Estimated by a model fitted to DFT

Task: estimate the estimated r2SCAN+rVV10 result for Ti3AlN(110) covered by ruthenium aluminide (100).
Answer: work of separation 6.89 J m-2

Task: estimate the estimated r2SCAN+rVV10 result for sodium lutetium sulfide (10-14) covered by potassium(110) (remark: this method failed a lab check: work of separation).
Answer: work of separation 0.39 J m-2